# Values estimated by a neural network for known or invented materials (not calculations)

* monoclinic Ba<sub>2</sub>O<sub>8</sub>Si<sub>3</sub> (#14), O-site N: ML-r²SCAN with HSE06 band edges (remark: further charges may be stable) (0/-1) acceptor level above the valence band 2.27 eV